I41/amd Mo2N(001) on I41/amd YSi2(001)
functional: ML-r2SCAN+rVV10
remark: this method failed a lab check
work of separation: 2.97 J/m^2

Pm-3m TiRu(100) on Fm-3m Cu(110)
functional: ML-r2SCAN+rVV10
remark: this method failed a lab check
work of separation: 4.00 J/m^2

cubic BaO(100) on tetragonal YSi₂(001)
functional: ML-r2SCAN+rVV10
remark: this method failed a lab check
work of separation: 1.21 J/m^2

rhombohedral Ti₅Al₂C₃(0001) on cubic TmAu(100)
functional: ML-r2SCAN+rVV10
remark: this method failed a lab check
work of separation: 3.43 J/m^2

antiperovskite Sr₃BiN(110) on antifluorite Ir₂P(100)
functional: ML-r2SCAN+rVV10
remark: this method failed a lab check
work of separation: 1.97 J/m^2

tetragonal Rb₂CaH₄(001) on cubic ScN(100)
functional: ML-r2SCAN+rVV10
remark: this method failed a lab check
work of separation: 0.43 J/m^2

trigonal Ta₂C(0001) on trigonal La₂O₂S(0001)
functional: ML-r2SCAN+rVV10
remark: this method failed a lab check
work of separation: 1.95 J/m^2

tetragonal CuAlS₂(110) on cubic Ba₂MgWO₆(110)
functional: ML-r2SCAN+rVV10
remark: this method failed a lab check
work of separation: 1.05 J/m^2

fcc Pt(111) on cubic InP(110)
functional: ML-r2SCAN+rVV10
remark: this method failed a lab check
work of separation: 2.65 J/m^2

Cmcm KCuO2(110) on F-43m ZnSe(110)
functional: ML-r2SCAN+rVV10
remark: this method failed a lab check
work of separation: 0.34 J/m^2

rhombohedral AgInO₂(011̄2) on anti-Ruddlesden-Popper Ca₄P₂O(101)
functional: ML-r2SCAN+rVV10
remark: this method failed a lab check
work of separation: 1.50 J/m^2

P63/mmc LaSeF(0001) on Pmmn TaNi3(001)
functional: ML-r2SCAN+rVV10
remark: this method failed a lab check
work of separation: 1.50 J/m^2

bcc Na(110) on orthorhombic Bi₂S₃(100)
functional: ML-r2SCAN+rVV10
remark: this method failed a lab check
work of separation: 0.95 J/m^2

AlB2-type ThNi₂(101̄1) on fcc Ag(100), coincidence cell 2
functional: ML-r2SCAN+rVV10
remark: this method failed a lab check
work of separation: 2.36 J/m^2

Fm-3m PbSe(110) on Pnnm NiSb2(101)
functional: ML-r2SCAN+rVV10
remark: this method failed a lab check
work of separation: 0.74 J/m^2

NiAs-type RhTe(101̄0) on rhombohedral AgInO₂(112̄0)
functional: ML-r2SCAN+rVV10
remark: this method failed a lab check
work of separation: 0.71 J/m^2